Approximate values from a learned model for materials that may not exist (not first-principles results):

[ML-DFT-r2SCAN] Y11InGa20O48 in F222, (010) surface: surface energy = 1.6 J/m²
[ML-r2SCAN+rVV10] BaAu2SbAs in P21/m: estimated band gap = 0.0 eV
[ML-DFT-r2SCAN] Pd5Ga3 in No. 65: estimated band gap = 0.0 eV
[ML-r2SCAN+rVV10] amorphous Ta0.48Al0.44Ti0.08O2.02 (remark: a learned potential made the glass): formation energy = -3.1 eV/atom
[ML-DFT-r2SCAN] HfO2/largely disordered ReSr interface (remark: a learned potential made the glass): unrelaxed work of separation = 3.1 J/m²
[ML-r2SCAN with HSE06 band edges] NaCaTiO3(OH) in No. 4, antisite sodium on the calcium sublattice, at the chemical potential limit most favorable to the defect (remark: further charges may be stable): formation energy with Fermi level in mid gap = 0.1 eV
[ML-DFT-r2SCAN] Hg3Zn2Ni in No. 164: shear modulus = 13 GPa
[ML-DFT-HSE06] Ca2FeSbO6(110) slab in No. 14, from the bulk band edges: ionization potential = 6.3 eV
[ML-r2SCAN+rVV10] Nb (110)/BaF2 (110) stack (remark: this method failed a lab check): work of separation = 0.6 J/m²
[ML-DFT-r2SCAN] Ba2YK5S6 in No. 148: static permittivity = 10
[ML-r2SCAN+rVV10] Mg (0001)/NbSi2 (11−21) stack (remark: this method failed a lab check): work of separation = 1.9 J/m²
[ML-DFT-r2SCAN] Ni4S2NF in No. 7: bulk modulus = 109 GPa
[ML-r2SCAN+rVV10] KRbHfO3 in No. 6: mean lattice thermal conductivity with one isotope of each element at 300 K by the Boltzmann equation in r2SCAN = 2.3 W/(m K)
[ML-r2SCAN, quasi-harmonic to first order] ScNb2V2P3 in No. 6: mean linear thermal expansion at 300 K by r2SCAN = 8 10⁻⁶/K
[ML-DFT-r2SCAN] ZrOs2 on AlN(000-1): interface energy = 1.9 J/m²
[ML-r2SCAN+rVV10 with HSE06 band edges] Ti5Si4 (001) [P4_12_12] on top of YSF (0001) [P6_3/mmc], lattice match 3 (remark: this method failed a lab check): electron barrier = 0.5 eV
[ML-r2SCAN+rVV10] Ba3Mg6Ag6Sn4S20 in No. 5: energy of formation = -1.1 eV per atom
[ML-DFT-r2SCAN] WAl3 in No. 65: estimated band gap = 0.0 eV
[ML-r2SCAN with HSE06 band edges] Na4V2O7 in No. 12, nickel substitutional on vanadium, at the chemical potential limit most favorable to the defect (remark: further charges may be stable): formation energy with Fermi level in mid gap = 3.0 eV
[ML-DFT-r2SCAN] HfO2/crystalline V3TaN4 interface (remark: a learned potential made the glass): unrelaxed work of separation = 2.0 J/m²
[ML-DFT-r2SCAN] amorphous Al0.49Si0.37Ta0.14O1.825 (remark: a learned potential made the glass): formation energy = -3.0 eV/atom
[ML-DFT-r2SCAN] RbBa2SiO4F in No. 140: electronic permittivity by r2SCAN = 3.0
[ML-r2SCAN+rVV10] Bi (0001)/LaGaO3 (010) stack (remark: this method failed a lab check): work of separation = 1.1 J/m²
[ML-r2SCAN and HSE06] EuAu3(BO3)4 in No. 5: electronic permittivity = 3.9
[ML-DFT-r2SCAN] Ag2TlAlO4 in No. 12: electronic permittivity by r2SCAN = 6.1
[ML-r2SCAN+rVV10] amorphous ScGeOxNy (Sc:Ge = 86:14, O:N = 89:11) (remark: a learned potential made the glass): density = 4.0 g/cm³
[ML-DFT-r2SCAN] Ca3Y4Al7(112) slab in No. 12: work function = 3.4 eV
[ML-DFT-r2SCAN] Nb3Hf on amorphous Al2O3 (remark: a learned potential made the glass; this method failed a lab check): effective work function = 3.8 eV
[an ML model of the study of adsorption in HSE06 (starting from r2SCAN's structures)] Mo5SiNb2(001) slab in No. 140: adsorption energy of H by HSE06 = -1.0 eV
[ML-DFT-r2SCAN] W2CoMg2(112) slab in No. 71: surface energy = 1.9 J/m²
[ML-r2SCAN+rVV10] K2OsO2F4 in I4/mmm: estimated band gap = 1.7 eV
[ML-DFT-HSE06] Sc4NiS3 in No. 185: estimated band gap = 0.0 eV